Estimated by a model fitted to DFT

crystal & theory & remark & result \\
\hline
Cs(110) [Im$\bar{3}$m]/CuInS$_{2}$(101) [I$\bar{4}$2d] junction & ML-predicted r2SCAN+rVV10 & this method failed a lab check: work of separation & ideal work of separation (W$_{sep}$) 1.11 J m-2 \\
HfS$_{3}$(001) [P2$_{1}$/m]/Na$_{2}$Te(111) [Fm$\bar{3}$m] junction & ML-predicted r2SCAN+rVV10 & - & ideal work of separation (W$_{sep}$) 0.25 J m-2 \\
Co(0001)/NiGe(111) interface & ML-predicted r2SCAN+rVV10 & this method has passed no lab check, and failed one on pairs that react & separation work 3.4 J m-2 \\
Pm-3m SrHg(100) on Pnnm RuP2(101) & ML-predicted r2SCAN+rVV10 & this method failed a lab check: work of separation & ideal work of separation (W$_{sep}$) 2.21 J m-2 \\
Pm-3m MgAu(110) on Fm-3m Al(100) & ML-predicted r2SCAN+rVV10 & - & ideal work of separation (W$_{sep}$) 1.91 J m-2 \\
KLaO$_{2}$(0001) [R$\bar{3}$m]/Sb$_{2}$Te$_{2}$Se(0001) [R$\bar{3}$m] junction & ML-predicted r2SCAN+rVV10 & - & ideal work of separation (W$_{sep}$) 0.3 J m-2 \\
LaSn$_{3}$(100) [Pm$\bar{3}$m]/Al(110) [Fm$\bar{3}$m] junction & ML-predicted r2SCAN+rVV10 & - & ideal work of separation (W$_{sep}$) 1.44 J m-2 \\
YMg(111) [Pm$\bar{3}$m]/TaC(100) [Fm$\bar{3}$m] junction & ML-predicted r2SCAN+rVV10 & - & ideal work of separation (W$_{sep}$) 2.17 J m-2 \\
TiB(101) [Pnma]/LuIr$_{2}$(111) [Fd$\bar{3}$m] junction & ML-predicted r2SCAN+rVV10 & - & ideal work of separation (W$_{sep}$) 4.85 J m-2 \\
Re(0001)/Pd$_{2}$Si(11$\bar{2}$1) interface & ML-predicted r2SCAN+rVV10 & this method has passed no lab check, and failed one on pairs that react & separation work 4.16 J m-2 \\
Cr(110) [Im$\bar{3}$m]/Sr$_{3}$BiN(100) [Pm$\bar{3}$m] junction & ML-predicted r2SCAN+rVV10 & this method failed a lab check: work of separation & ideal work of separation (W$_{sep}$) 1.68 J m-2 \\
Zn$_{2}$PN$_{3}$(100) [Cmc2$_{1}$]/CdP$_{2}$(010) [Pna2$_{1}$] junction & ML-predicted r2SCAN+rVV10 & - & ideal work of separation (W$_{sep}$) 0.79 J m-2 \\
La(001) on LaB6(111) (calcium hexaboride structure) & ML-predicted r2SCAN+rVV10 & this method has passed no lab check, and failed one on pairs that react & separation work 2.01 J m-2 \\
CoPt(001) [P4/mmm]/TbHg(111) [Pm$\bar{3}$m] junction & ML-predicted r2SCAN+rVV10 & - & ideal work of separation (W$_{sep}$) 3.89 J m-2 \\
Cu$_{2}$GeTe$_{3}$(101) [Imm2]/K(111) [Im$\bar{3}$m] junction & ML-predicted r2SCAN+rVV10 & - & ideal work of separation (W$_{sep}$) 1.03 J m-2 \\
Sn(100)/C49-structured TiSi$_{2}$(111) interface & ML-predicted r2SCAN+rVV10 & this method has passed no lab check, and failed one on pairs that react & separation work 1.23 J m-2 \\
Immm Li2PdO2(011) on C2/m BaBiO3(10-1) & ML-predicted r2SCAN+rVV10 & - & ideal work of separation (W$_{sep}$) 0.92 J m-2 \\
VTc(111) [Pm$\bar{3}$m]/Nb$_{3}$B$_{4}$(001) [Immm] junction & ML-predicted r2SCAN+rVV10 & - & ideal work of separation (W$_{sep}$) 4.59 J m-2 \\
NdZn(111) [Pm$\bar{3}$m]/Pt$_{3}$Te$_{4}$(0001) [R$\bar{3}$m] junction & ML-predicted r2SCAN+rVV10 & - & ideal work of separation (W$_{sep}$) 2.06 J m-2 \\
ScAl$_{3}$(111) [Pm$\bar{3}$m]/As$_{2}$Te$_{3}$(100) [C2/m] junction & ML-predicted r2SCAN+rVV10 & this method failed a lab check: work of separation & ideal work of separation (W$_{sep}$) 1.06 J m-2 \\
Mo$_{2}$N(101) [I4$_{1}$/amd]/TaN(11$\bar{2}$0) [P$\bar{6}$m2] junction & ML-predicted r2SCAN+rVV10 & - & ideal work of separation (W$_{sep}$) 4.53 J m-2 \\
Co$_{2}$B(110) [I4/mcm]/Re(10$\bar{1}$0) [P6$_{3}$/mmc] junction & ML-predicted r2SCAN+rVV10 & - & ideal work of separation (W$_{sep}$) 5.02 J m-2 \\
Cu$_{2}$SnTe$_{3}$(101) [Imm2]/CaF$_{2}$(111) [Fm$\bar{3}$m] junction & ML-predicted r2SCAN+rVV10 & this method failed a lab check: work of separation & ideal work of separation (W$_{sep}$) 0.22 J m-2 \\
Ti(0001)/CaMoO$_{4}$(001) interface & ML-predicted r2SCAN+rVV10 & this method failed a lab check: a work of adhesion's change between two substrates & separation work 3.2 J m-2 \\